Machine-learning estimates, not calculations

At the surrogate r²SCAN+rVV10 level, PtO2(010) grown on SrTiO3(110) shows an ideal work of separation of 2.1 J m-2.
At the surrogate r²SCAN+rVV10 level, BaSb2O6(10-12) grown on RbI(110) shows an ideal work of separation of 0.51 J m-2.
According to surrogate r²SCAN+rVV10, RuS2(100) grown on XeF2(101) has an ideal work of separation of 0.87 J m-2.
According to surrogate r²SCAN+rVV10, Ag(110) grown on CaS(100) (remark: this method failed a lab check: work of separation) has an ideal work of separation of 0.95 J m-2.